Machine-learning estimates, not calculations

surrogate r²SCAN+rVV10 predicts that I-42m Zr3GeO8(101) deposited on C2/c SnNb2O6(100) has a separation work of 1.23 J m-2.

surrogate r²SCAN+rVV10 predicts that I-43m Pd16S7(110) deposited on P4/mmm CoPt(100) has a separation work of 3.31 J m-2.